Calculated results with some random noise added

When a single Hf atom replacing Al with C on the Al sublattice as its nearest neighbour in alpha-Al2O3 [R-3c] is calculated with approximate HSE06 (remark: C_Al–Hf_Al(-2) has rearranged away from the named sites; the host may rearrange around C_Al(-3)), the pair binding energy at total charge -2 is 2.42 eV.
We ran approximate HSE06 on C on Si's site next to Mg on Si's site in α-quartz SiO2 (remark: C_Si–Mg_Si can rearrange into a lower defect) and found that its binding energy (Fermi level at mid-gap) is 0.88 eV.